Rough figures, taken from calculations and perturbed at random.

System: the (S<sub>N</sub>–Si<sub>Al</sub>) defect complex in wurtzite AlN (P6<sub>3</sub>mc); functional: approximate HSE06; E<sub>b</sub> for Fermi energy at the valence band edge (positive if bound): -0.52 eV.
For a system consisting of Mg on Si's site next to P on Si's site in 4H-SiC (P63mc), the approximate r2SCAN (+1/0) defect level above the top of the valence band is about -0.23 eV.
Density functional theory with approximate HSE06 puts the metastable (0/-1) defect level above the top of the valence band for the (In<sub>Hf</sub>–Y<sub>Hf</sub>) defect complex in baddeleyite-type HfO<sub>2</sub> (remark: the host may rearrange around In_Hf–Y_Hf(0)) at about 1.67 eV.
The φ<sub>Bn</sub> that approximate r2SCAN with HSE06 band edges assigns to In on AlN(000-1) (remark: this method failed its lab check) is 3.71 eV.
As for the (Al<sub>Zr</sub>–N<sub>O</sub>) defect complex in HfZrO<sub>4</sub> (Pc, ordered alloy), the E<sub>b</sub> for Al<sub>Zr</sub><sup>-1</sup> + N<sub>O</sub><sup>+4</sup> ⇌ (Al<sub>Zr</sub>-N<sub>O</sub>)<sup>+3</sup> (positive if bound) with approximate HSE06 comes out at 2.95 eV.
Evaluating the energy of the highest-lying transition state in which the impurity atom moves for the Si–vacancy pair moving on the La sublattice in hexagonal La<sub>2</sub>O<sub>3</sub> (P-3m1, charge state -2) (remark: The lowest form's or the saddle's largest moves, in the smaller cell and then in HSE06, add up to over 0.8 Å, so HSE06's value is less sure) with approximate HSE06 gives about 2.47 eV.
If you need the valence band offset ΔE<sub>v</sub> (positive if lower in MgSe) for the AlAs<sub>1−x</sub>Sb<sub>x</sub> (x = 0.3125)/MgSe heterojunction, strained to InP (110), approximate HSE06 + spin-orbit coupling gives about 2.2 eV.
[approximate PBE0] The (-3/-4) defect level above the top of the valence band for the (Li<sub>Zn</sub>–V<sub>Ga</sub>) defect complex in InGaZnO<sub>4</sub> (P2/m, ordered alloy) (remark: Li_Zn–v_Ga(-3) can rearrange into a lower defect; Li_Zn–v_Ga(-4) can rearrange into a lower defect; Li_Zn–v_Ga(-4) may not be converged; Li_Zn–v_Ga can rearrange into a lower defect) is 3.0 eV.
This section concerns the ML MoSi<sub>2</sub>N<sub>4</sub>/VS<sub>2</sub> interface, whose unrelaxed work of separation W<sub>sep</sub> in approximate r2SCAN+rVV10 is 0.42 J m-2.
Approximate r2SCAN+rVV10 with HSE06 band edges puts the conduction band offset ΔE<sub>c</sub> (positive if lower in GeI<sub>2</sub>) for a vertical Sb<sub>2</sub>Te<sub>3</sub>/GeI<sub>2</sub> heterostructure of monolayers at -1.3 eV.
Next is magnesium sitting on gallium or indium sites where the In<sub>0.5</sub>Ga<sub>0.5</sub>P layer meets the underlying GaAs(001) (0.78 × 10¹⁴ atoms per square centimeter), where approximate r2SCAN puts the segregation energy E<sub>seg</sub> from the In<sub>0.5</sub>Ga<sub>0.5</sub>P interior at -0.1 eV.
Property: (+1/0) defect level above the top of the valence band; system: the (Hf<sub>Ga</sub>–V<sub>O</sub>) defect complex in monoclinic Ga<sub>2</sub>O<sub>3</sub> (remark: at or just beyond a band edge in HSE06); approximate PBE0 value: 4.47 eV.
The approximate r2SCAN number for the segregation energy E<sub>seg</sub> from the Si<sub>0.5</sub>Ge<sub>0.5</sub> interior of the H interstitial at the interface between Si<sub>0.5</sub>Ge<sub>0.5</sub> and the Si(110) substrate (0.6 × 10¹⁴ atoms per square centimeter) (remark: the alloy is an ordered stand-in) is about -0.05 eV.
Estimated relative energy of the most stable configuration found at 4.7 Å separation (q = -1, closest pair set to zero) for the (Cu<sub>Ga</sub>–O<sub>As</sub>) defect complex in ZB GaAs (approximate r2SCAN): about 0.51 eV.
Within the approximate r2SCAN+rVV10 with HSE06 band edges approximation, the valence band offset ΔE<sub>v</sub> (positive if lower in CuInS<sub>2</sub>) for P63/mmc BN(0001) on I-42d CuInS2(101) takes the value -1.68 eV.
Checked the approximate r2SCAN E<sub>b</sub> for Y<sub>Hf</sub><sup>-1</sup> + Y<sub>Hf</sub><sup>-1</sup> ⇌ (Y<sub>Hf</sub>-Y<sub>Hf</sub>)<sup>-2</sup> (positive if bound) for Y on Hf's site next to Y on Hf's site in HfO2 (Pca21) and got about -0.28 eV.
